Estimates, from a fitted model

ML-estimated bandgap [eV]
B5CsO9Sr is 4.6
Sn0.3Ge0.7Se is 1.0
Al2Li2Se6Si (space group No. 9) is 3.6
BaNdAgS3 is 2.5
BiGaSeSr is 0.48
Bi8SbCaBr9 is 0.8
AsLiMgS4 is 2.5
AgEuPSe4 is 2.0